Rough figures, taken from calculations and perturbed at random

Task: estimate the approximate HSE06 result for Ge at a site normally held by Al and La on the Al sublattice on neighbouring sites in α-Al2O3.
Answer: pair binding energy at total charge +1 0.36 eV

Q: What does approximate HSE06 give for Ge at a site normally held by Ga with substitutional Fe on the Ga site as its nearest neighbour in wurtzite GaN?
A: The fixed-charge binding energy for Fe_Ga(-1) + Ge_Ga(+1) → Fe_Ga–Ge_Ga(0) is 0.97 eV.

Q: What does approximate HSE06 give for the Sn-on-Ge substitution paired with an extra F atom between lattice sites at nearest-neighbour distance in zinc-blende SiGe (an ordered alloy) (remark: Sn_Ge(0) can rearrange into a lower defect; F_i(+1) can rearrange into a lower defect; F_i can rearrange into a lower defect)?
A: The charge-conserving binding energy for Sn_Ge(0) + F_i(+1) → Sn_Ge–F_i(+1) is -0.24 eV.

Q: What does approximate HSE06 give for a nearest-neighbor pair of Y in place of one Hf atom and substitutional C on the O sublattice in polar orthorhombic HfO2?
A: The binding energy of the complex formed via C_O(-1) + Y_Hf(-1) → C_O–Y_Hf(-2) is -0.04 eV.

Q: What does approximate HSE06 give for an aluminum atom occupying a silicon site next to a vacancy on the oxygen site in hafnon, HfSiO4?
A: The binding energy (positive if they attract) (Al_Si(-1) + v_O(+1) → Al_Si–v_O(0)) is 1.01 eV.

Task: estimate the approximate HSE06 result for an interstitial O atom paired with Ge substituting for La at nearest-neighbour distance in hexagonal La2O3 (remark: some electrons of Ge_La–O_i(-5) may be the host's own; the host may rearrange around Ge_La–O_i(-5)).
Answer: energy lowering upon pairing, Ge_La(-3) + O_i(-2) → Ge_La–O_i(-5) 0.2 eV

Task: estimate the approximate HSE06 result for the nearest-neighbour pair of Al at a site normally held by Ge and substitutional In on the Ge site in diamond-cubic Ge (Fd-3m).
Answer: binding energy (attraction positive) for Al_Ge(-1) + In_Ge(-1) + h⁺ → Al_Ge–In_Ge(-1) -0.24 eV

Q: What does approximate HSE06 give for the Al_Zr-Ta_Zr complex in m-ZrO2?
A: The binding energy (positive if they attract) (Al_Zr(-1) + Ta_Zr(+1) → Al_Zr–Ta_Zr(0)) is 0.13 eV.

Task: estimate the approximate HSE06 result for B on Ga's site next to S on As's site in zinc-blende GaAs (F-43m).
Answer: Fermi-level-dependent binding energy at the conduction band's bottom -0.06 eV

Task: estimate the approximate HSE06 result for the 1NN complex of the O vacancy with an empty O lattice site in rutile (TiO2) (remark: sensitive to the host's soft mode; v_O–v_O(+4) may not be converged).
Answer: energy lowering upon pairing, v_O(+2) + v_O(+2) → v_O–v_O(+4) -0.02 eV

Task: estimate the approximate HSE06 result for one Li atom in place of a host Al atom next to Ti at a site normally held by Al in w-AlN.
Answer: binding energy for Li_Al(0) + Ti_Al(+1) → Li_Al–Ti_Al(+1) -0.19 eV

Task: estimate the approximate HSE06 result for an empty C lattice site next to the Si monovacancy in 3C-SiC (remark: v_Si can rearrange into a lower defect).
Answer: binding energy in the neutral charge state 4.65 eV

Q: What does approximate HSE06 give for the Hf_In-Zn_Ga complex in crystalline InGaZnO4, with Ga and Zn ordered in rows?
A: The charge-neutral pair binding energy is 2.9 eV.

Task: estimate the approximate HSE06 result for a single O vacancy immediately neighbouring the H_i defect in cubic Sc2O3 (remark: the atom fills the vacancy).
Answer: binding energy (positive if they attract) (v_O(+1) + H_i(-1) → v_O–H_i(0)) 1.14 eV

Q: What does approximate HSE06 give for Na on Sn's site next to Y on Sn's site in alpha-SnO?
A: The binding energy (Fermi level at mid-gap) is 0.19 eV.

Task: estimate the approximate HSE06 result for P occupying one Si site adjacent to a single Mg atom replacing Si in β-Si3N4.
Answer: reaction energy gain for Mg_Si(-2) + P_Si(-1) → Mg_Si–P_Si(-3) -0.66 eV